ML-r2SCAN gives Ga5Y6Zn (Cmmm) a R(550 nm) of 59.5 %. ML-HSE06 gives AsPSe(100) (P21/c) (from the bulk band edges) an electron affinity (EA) of 3.99 eV.